Estimated by a model fitted to DFT

orthorhombic CsO (010)/monoclinic In<sub>2</sub>Ge<sub>2</sub>O<sub>7</sub> (010) stack; estimated r2SCAN+rVV10; ideal work of separation: 1.1 J/m2
rock-salt ThP (100)/hexagonal NbN (10-10) stack; estimated r2SCAN+rVV10; ideal work of separation: 1.88 J/m2
C49 ZrSi<sub>2</sub> (010)/monoclinic Nb<sub>2</sub>Se<sub>3</sub> (10-1) stack; estimated r2SCAN+rVV10; ideal work of separation: 1.88 J/m2
anti-ThCr2Si2-type Gd<sub>2</sub>BiO<sub>2</sub> (101)/1T-PtTe<sub>2</sub> (0001) stack; estimated r2SCAN+rVV10; ideal work of separation: 0.77 J/m2
ZnTiO<sub>3</sub> (10−14)–Mg (0001) interface; estimated r2SCAN+rVV10 (remark: this method failed a lab check: a work of adhesion's change between two substrates); ideal work of separation: 1.2 J/m2
hexagonal Cr<sub>2</sub>AlC (10-10)/Ruddlesden-Popper Ba<sub>2</sub>ZrS<sub>4</sub> (110) stack; estimated r2SCAN+rVV10 (remark: this method failed a lab check: work of separation); ideal work of separation: 0.92 J/m2
cubic Mo<sub>3</sub>Ga (110)/tetragonal SrWO<sub>4</sub> (112) stack; estimated r2SCAN+rVV10 (remark: this method failed a lab check: work of separation); ideal work of separation: 1.47 J/m2
ZrSi2-type HfGe<sub>2</sub> (001)/tetragonal MnIr (110) stack; estimated r2SCAN+rVV10; ideal work of separation: 3.71 J/m2
fcc Rh (100)/cubic SrHg (100) stack; estimated r2SCAN+rVV10; ideal work of separation: 3.04 J/m2
α-V<sub>2</sub>C (110)/rhombohedral RbTmO<sub>2</sub> (10-14) stack; estimated r2SCAN+rVV10 (remark: this method failed a lab check: work of separation); ideal work of separation: 2.02 J/m2
tetragonal Co<sub>2</sub>B (101)/bcc Li (100) stack; estimated r2SCAN+rVV10; ideal work of separation: 2.64 J/m2
Fm-3m Li3Sb(100) on Pm-3m Na3OCl(100); estimated r2SCAN+rVV10; ideal work of separation: 1.3 J/m2
rhombohedral TlErS<sub>2</sub> (0001)/cubic CaO (100) stack; estimated r2SCAN+rVV10; ideal work of separation: 0.24 J/m2
bcc Nb (110)/L12 ThRh<sub>3</sub> (110) stack; estimated r2SCAN+rVV10; ideal work of separation: 4.97 J/m2
fluorite-type NiSi<sub>2</sub> (110)/tetragonal Y<sub>2</sub>BiO<sub>2</sub> (103) stack; estimated r2SCAN+rVV10; ideal work of separation: 1.17 J/m2
hexagonal Zr (0001)/tetragonal Zr<sub>3</sub>Te (100) stack; estimated r2SCAN+rVV10; ideal work of separation: 2.89 J/m2